Surrogate-model predictions

Compound & Symmetry & Case & Functional & Remark & Result \\
\hline
wurtzite AlN & - & Fe in place of one Al atom paired with Mn replacing an Al atom & surrogate HSE06 & shallow levels aren't counted & transition level below conduction band (+2/+1) 5.12 eV \\
diamond cubic Si & Fd-3m & complex of a Bi atom occupying a Si site and a Li_i interstitial & ML-HSE06 & shallow levels aren't counted & CBM-referenced depth of ε(+1/0) 0.2 eV \\
zircon, ZrSiO4 & - & Ge_Si-V_Zr complex & estimated HSE06 & shallow levels aren't counted & charge transition level (+1/0) below the conduction band minimum 5.28 eV \\
diamond-cubic Ge & Fd-3m & one Te atom in place of a host Ge atom immediately neighbouring the Ge vacancy & ML-HSE06 & shallow levels aren't counted & transition level below conduction band (-1/-2) 0.32 eV \\
4H-SiC & - & Ga replacing a Si atom next to substitutional Nb on the Si sublattice & surrogate HSE06 & shallow levels aren't counted & depth of the -1/-2 level below the CBM 0.04 eV \\
HfZrO4 & Pc & vacancy on the Zr sublattice and a single Re atom replacing Zr on neighbouring sites, an ordered alloy & estimated HSE06 & shallow levels aren't counted & E_C − ε(-5/-6) 0.16 eV \\
zinc-blende GaSb & - & Nb on Ga's site next to Re on Ga's site & ML-predicted HSE06 & shallow levels aren't counted & E_C − ε(+2/+1) 0.72 eV \\
polar orthorhombic HfO2 & - & complex of a Cu_i interstitial and an extra, interstitial potassium atom & surrogate HSE06 & shallow levels aren't counted & transition level below conduction band (-2/-4) 0.02 eV \\
bixbyite In2O3 & Ia-3 & substitutional calcium on the indium sublattice next to interstitial fluorine & ML-predicted HSE06 & shallow levels aren't counted & distance of the 0/-1 level below the conduction band 1.7 eV \\
InGaZnO4 & P2/m & B on Ga's site next to interstitial Ga, an ordered alloy & surrogate HSE06 & shallow levels aren't counted & depth of the +1/0 level below the CBM 0.01 eV \\
α-Al2O3 & - & Zr on the Al sublattice immediately neighbouring substitutional Li on the Al site & ML-predicted HSE06 & shallow levels aren't counted & -1/-2 thermodynamic level below the CBM 0.97 eV \\
β-Si3N4 & - & Ca_Si substitutional defect immediately neighbouring the Si_N substitutional defect & ML-HSE06 & shallow levels aren't counted & transition level below conduction band (+3/+1) 4.4 eV \\
wurtzite GaN & - & 1NN complex of Mn on the Ga sublattice with Zr at a site normally held by Ga & ML-predicted HSE06 & shallow levels aren't counted & transition level below conduction band (+1/0) 2 eV \\